{"formula": "Ca₃Mg₄Ag₄", "sg": "Immm", "xc": "ML-r2SCAN", "remark": "probably metallic, and in good metals electrons carry most of the heat", "κ_min [W/mK]": 0.533}
{"formula": "Fe₂GaAuN", "sg": "P4/mmm", "xc": "ML-r2SCAN", "ε_2 at 5 eV excluding the intraband (Drude) term": 9.7}
{"formula": "Cs6SrU3Sn4Te14", "sg": "P-1", "xc": "ML-r2SCAN+rVV10", "highest zone-centre LO frequency [cm-1]": 162}
{"formula": "Ba2GdRuO6", "sg": "C2/m", "xc": "ML-r2SCAN", "gap to the next-higher conduction band in the same spin channel [eV]": 0.55}
{"formula": "GdYIn₂Te₆", "sg": "P4₂/m", "xc": "ML-r2SCAN and r2SCAN+rVV10", "optical reflectivity at photon energies below E_g": 0.259}
{"formula": "MnAuAl2", "sg": "P4/mmm", "xc": "ML-r2SCAN", "reflectivity (550 nm) [%]": 52.3}
{"formula": "Al2SnSb6H2Pd12", "sg": "P3m1", "xc": "ML-r2SCAN", "C12 [GPa]": 105}
{"formula": "AlScSe3", "sg": "R3m", "xc": "ML-r2SCAN+rVV10 and r2SCAN", "largest shear component of the piezoelectric strain tensor [pC/N]": 7.1}
{"formula": "Ga₈As₃PS₄", "sg": "R3̄m", "xc": "ML-r2SCAN", "rms band velocity at the Fermi level [×10⁵ m/s]": 8.3}
{"formula": "Y4Ag3PSe9", "sg": "P-1", "case": "neutral Ag vacancy", "xc": "ML-r2SCAN+rVV10", "change in total cell magnetization due to one vacancy [μB]": 0.004}
{"formula": "Hf₅Co₄Cu", "sg": "P4/mmm", "xc": "ML-r2SCAN", "remark": "probably metallic, and in good metals electrons carry most of the heat", "κ_min [W/mK]": 0.83}
{"formula": "Ru3SnC", "sg": "R3", "xc": "ML-r2SCAN", "remark": "probably metallic, and in good metals electrons carry most of the heat", "κ_min [W/mK]": 1.13}
{"formula": "Mn3Te3As3Pt2Se3", "sg": "Pmn21", "case": "(110) surface", "xc": "ML-r2SCAN", "direction-averaged surface stress (tensile positive) [N/m]": 0.55}
{"formula": "SnAuNF9", "sg": "P-1", "xc": "ML-r2SCAN", "C66 [GPa]": 8.0}
{"formula": "Na₂CuP", "sg": "Cmcm", "xc": "ML-r2SCAN+rVV10", "hole density-of-states effective mass [m_e]": 1.42}
{"formula": "Hf₂Co₂H", "sg": "Cmce", "xc": "ML-r2SCAN", "saturation magnetization [T]": 0.008}
{"formula": "Ba₃Mg₆Ge₃S₁₇", "sg": "Cmce", "xc": "ML-HSE06", "predicted smallest direct gap [eV]": 2.95}
{"formula": "TiRh6Zn", "sg": "P4/mmm", "xc": "ML-r2SCAN", "reflectance R(λ_dip) [%]": 65.3}
{"formula": "YCrAl5", "sg": "P4/mmm", "xc": "ML-r2SCAN", "solar absorptance at zero transmittance [%]": 42.3}
{"formula": "KNaGdNbO₅", "sg": "P1̄", "xc": "ML-r2SCAN", "E_coh [eV/atom]": 5.83}
{"formula": "Sr₆PuAgTe₆Se₆", "sg": "P2₁/c", "xc": "ML-r2SCAN", "separation of the two highest valence bands in the VBM spin channel [eV]": 0.007}
{"formula": "SrCuP₂", "sg": "R3̄m", "xc": "ML-r2SCAN", "lowest plasma frequency ω_p [eV]": 1.88}
{"formula": "Cs2SnF6", "sg": "Fm-3m", "xc": "ML-r2SCAN+rVV10", "phonon contribution to the Helmholtz free energy (T = 50 K) [meV atom⁻¹]": 39.8}
{"formula": "HfIr₆Zn₅", "sg": "R3m", "xc": "ML-r2SCAN", "volume-normalized absorption cross section of a small nanosphere in water (400–700 nm) [μm²/μm³]": 15.5}